Estimates for ideal, clean interfaces

| formula | theory | remark | work of separation W_sep [J m-2] |
|---|---|---|---|
| P4132 Nb3Al2C(100) on Pm-3m LaPb3(100) | ML-predicted r²SCAN+rVV10 | - | 2.4 |
| P63/mmc Ti2GaC(0001) on P6/mmm YSi2(10-11) | ML-predicted r²SCAN+rVV10 | - | 3.6 |
| La(001) on Pb-ended PbTiO3(100) (tetragonal perovskite structure) | ML-predicted r²SCAN+rVV10 | this method failed a lab check: a work of adhesion's change between two substrates | 1.6 |
| Cmcm NiB(110) on F-43m GaAs(110) | ML-predicted r²SCAN+rVV10 | this method failed a lab check: work of separation | 1.9 |
| Ir(111) on Si-ended Ti3SiC2(0001) (312 MAX structure) | ML-predicted r²SCAN+rVV10 | this method has passed no lab check, and failed one on pairs that react | 4.9 |
| P-6m2 TaN(10-10) on Fmmm Rb2P3(111) | ML-predicted r²SCAN+rVV10 | this method failed a lab check: work of separation | 0.7 |
| Ta2C(10-10) deposited on Al4CO4(110) | ML-predicted r²SCAN+rVV10 | this method failed a lab check: work of separation | 1.9 |
| R3m NiS(11-20) on Fd-3m LaNi2(110) | ML-predicted r²SCAN+rVV10 | - | 3.2 |
| Pt2Si(112) deposited on Ba2ZrO4(001) | ML-predicted r²SCAN+rVV10 | this method failed a lab check: work of separation | 1.3 |
| HfGeTe4(010) deposited on CuGaSe2(110) | ML-predicted r²SCAN+rVV10 | - | 0.3 |
| Si3Ge(112) [diamond structure (110)] deposited on InGaP2(112) [zincblende (110)] | ML-predicted r²SCAN+rVV10 | - | 2.4 |
| Rh2P(100) deposited on Ta2C(01-11) | ML-predicted r²SCAN+rVV10 | - | 5.2 |